{"compound": "cubic ZnSe (110)/trigonal MgO2H2 (0001) interface", "method": "ML-r2SCAN+rVV10", "remark": "this method failed a lab check", "work of separation per unit area [J/m2]": 0.2}
{"compound": "tetragonal Cu2HgGeS4 (001)/tetragonal SnO2 (100) interface", "method": "ML-r2SCAN+rVV10", "remark": "this method failed a lab check", "work of separation per unit area [J/m2]": 0.4}
{"compound": "tetragonal ZrH2 (101)/orthorhombic SnWO4 (010) interface", "method": "ML-r2SCAN+rVV10", "remark": "this method failed a lab check", "work of separation per unit area [J/m2]": 0.8}
{"compound": "F-43m GaP(110) on F-43m BePo(110)", "method": "ML-r2SCAN+rVV10", "remark": "this method failed a lab check", "work of separation per unit area [J/m2]": 1.0}
{"compound": "hexagonal InN (11-20)/cubic SrO (100) interface", "method": "ML-r2SCAN+rVV10", "remark": "this method failed a lab check", "work of separation per unit area [J/m2]": 1.0}
{"compound": "SiC (111)A [F-43m]/cubic ScPt (111) interface", "method": "ML-r2SCAN+rVV10", "remark": "this method failed a lab check", "work of separation per unit area [J/m2]": 4.0}
{"compound": "cubic InSb (110)/tetragonal Ba4Sb2O (101) interface", "method": "ML-r2SCAN+rVV10", "remark": "this method failed a lab check", "work of separation per unit area [J/m2]": 0.7}
{"compound": "3C-Ag (100)/cubic ZnGa2O4 (110) interface", "method": "ML-r2SCAN+rVV10", "remark": "this method failed a lab check", "work of separation per unit area [J/m2]": 1.0}